1. BaPSe3 (2L): ML-r2SCAN+rVV10 (remark: this method failed a lab check) work of separation 0.252 J/m2
2. HfGeTe4 (2L): ML-r2SCAN+rVV10 (remark: this method failed a lab check) work of separation 0.345 J/m2